A fitted model's guesses for real and hypothetical materials:

1. C$_{13}$H$_{19}$N$_3$O$_2$ (space group P2$_1$): ML-hybrid DFT (HSE06) predicted energy band gap 4.8 eV